{"formula": "SrSc₂S₄", "sg": "Pnma", "case": "I substituting for S (I_S)", "xc": "ML-HSE06", "remark": "further charges may be stable", "(1+/0) charge transition level above the VBM [eV]": 2.34}
{"formula": "Sc2SnTe4", "sg": "C2/m", "case": "Br on Te's site", "xc": "ML-r²SCAN+rVV10 with HSE06 band edges", "remark": "further charges may be stable", "(1+/0) charge transition level above the VBM [eV]": 0.54}
{"formula": "Ba₄Sb₆O₁₉", "sg": "I23", "case": "Cl substituting for O (Cl_O)", "xc": "ML-DD-RSH-CAM", "remark": "further charges may be stable", "(1+/0) charge transition level above the VBM [eV]": 4.24}
{"formula": "Mg₃HgO₄", "sg": "Cmmm", "case": "La substituting for Hg (La_Hg)", "xc": "ML-HSE06", "remark": "further charges may be stable", "(1+/0) charge transition level above the VBM [eV]": 2.14}
{"formula": "LaMnO₄", "sg": "P2₁/c", "case": "O interstitial (Oᵢ)", "xc": "ML-r²SCAN with HSE06 band edges", "remark": "further charges may be stable", "(1+/0) charge transition level above the VBM [eV]": 0.96}
{"formula": "Hf2GeO6", "sg": "Pbcn", "case": "interstitial O", "xc": "ML-r²SCAN with HSE06 band edges", "remark": "further charges may be stable", "(1+/0) charge transition level above the VBM [eV]": 1.19}
{"formula": "antiperovskite K₃OI", "case": "Ba substituting for K (Ba_K)", "xc": "ML-HSE06", "remark": "further charges may be stable", "(1+/0) charge transition level above the VBM [eV]": 2.22}
{"formula": "Ge8Se3S12O", "sg": "R3", "case": "As on Ge's site", "xc": "ML-r²SCAN+rVV10 with HSE06 band edges", "remark": "further charges may be stable", "(1+/0) charge transition level above the VBM [eV]": 1.48}
{"formula": "Ca₃MgCd₄Te₈", "sg": "Cc", "case": "Te interstitial (Teᵢ)", "xc": "ML-r²SCAN+rVV10 with HSE06 band edges", "remark": "further charges may be stable", "(1+/0) charge transition level above the VBM [eV]": 0.40}
{"formula": "Ag₃PSe₄", "sg": "Pmn2₁", "case": "As substituting for Se (As_Se)", "xc": "ML-HSE06", "remark": "further charges may be stable", "(1+/0) charge transition level above the VBM [eV]": 0.01}
{"formula": "MgCdTe₂", "sg": "I4̄2d", "case": "Al substituting for Mg (Al_Mg)", "xc": "ML-HSE06", "remark": "further charges may be stable", "(1+/0) charge transition level above the VBM [eV]": 2.45}
{"formula": "SiC", "sg": "P6₃mc", "case": "Li interstitial defect (Liᵢ)", "xc": "ML-r2SCAN", "remark": "further charges may be stable", "(1+/0) charge transition level above the VBM [eV]": 2.90}
{"formula": "Rb₂N₂Te", "sg": "C2/c", "case": "N-site vacancy (V_N)", "xc": "ML-DD-RSH-CAM", "remark": "further charges may be stable", "(1+/0) charge transition level above the VBM [eV]": 1.29}
{"formula": "LuVO₄", "sg": "I4₁/a", "case": "Sr substituting for O (Sr_O)", "xc": "ML-r²SCAN with HSE06 band edges", "remark": "further charges may be stable", "(1+/0) charge transition level above the VBM [eV]": 3.31}
{"formula": "GeAsSe", "sg": "Pnna", "case": "N substituting for Se (N_Se)", "xc": "ML-r²SCAN+rVV10 with HSE06 band edges", "remark": "further charges may be stable", "(1+/0) charge transition level above the VBM [eV]": 0.50}
{"formula": "NaPrS2", "sg": "P21/c", "case": "S vacancy", "xc": "ML-r²SCAN with HSE06 band edges", "remark": "further charges may be stable; 4f levels left out", "(1+/0) charge transition level above the VBM [eV]": 2.65}